These calculated values have been blurred a little, so none is exact

formula & case & method & remark & trap level Et − Ev (-1/-2) [eV] \\
\hline
corundum (aluminium oxide) & complex of a lanthanum dopant on an aluminum site and an yttrium dopant on an aluminum site & approximate hybrid DFT (HSE06) & some electrons of La_Al–Y_Al(-2) may be the host's own & 7.84 \\